Neural-network predictions for known or invented materials (not simulated directly):

[ML-r²SCAN+rVV10] a-Nb0.94Zr0.06O1.261N0.806 (remark: a learned potential made the glass): density = 4.99 g/cc
[ML-r²SCAN+rVV10] a-S5Se95 (remark: a learned potential made the glass): density = 4.08 g/cc
[ML-r2SCAN] Ca2Au2In3Ga (space group Cm), (110) surface: work function = 3.39 eV
[ML-r²SCAN with HSE06's shift] amorphous Te61Ni26Hf13 oxide (remark: a learned potential made the glass; this method failed a lab check): estimated optical band gap (Tauc) = 3.70 eV
[ML-r²SCAN, from the Fermi surface] cubic Ta2O3F3 (space group Pm-3m): ⟨ħω_p⟩ = 3.50 eV
[ML-r²SCAN+rVV10] zinc (0001)/single-layer bismuth telluride: unrelaxed work of adhesion = 0.45 J/m^2
[ML-r²SCAN+U] tetragonal Ag2UCl6 (space group I4/mcm): valence-band hole effective mass = 5.7 m0
[ML-r²SCAN+rVV10] rhombohedral nickel(II) stannate (space group R-3), temperature: 300: average lattice thermal conductivity κ_L at 300 K without isotope scattering (Boltzmann transport equation, r2SCAN) = 16.1 W/(m K)
[ML-r²SCAN+rVV10 with HSE06 band edges] P-3m1 MgCl2(0001) on Pm-3m ScF3(100): barrier height for holes going from MgCl2 to ScF3 = 2.94 eV
[ML-r2SCAN] tetragonal Nb2Pt9Cu (space group P4/mmm): shear modulus μ = 99 GPa
[ML-r2SCAN] orthorhombic Ti2Ni3Ir3(010) (space group Pmmm): specific surface energy = 2.87 J/m^2
[ML-r2SCAN] LiGdAuAl (space group F-43m): high-frequency dielectric constant ε_∞ = 22.7
[ML-PBEsol] tetragonal Fe4Ni3ScSi16 (space group P4/mmm): bulk modulus = 173 GPa
[ML-r2SCAN] hexagonal FrRbS(10-10) (space group P-62m), from the bulk band edges: E_vac − E_VBM = 2.53 eV
[ML-r²SCAN with HSE06 band edges] HfIr3 on InGaP2(001) (remark: this method failed a lab check): electron injection barrier = 0.73 eV
[ML-r²SCAN+rVV10] amorphous 65.3Al2O3-34.7MgO (mol%) (remark: a learned potential made the glass): ΔE_form = -3.18 eV/atom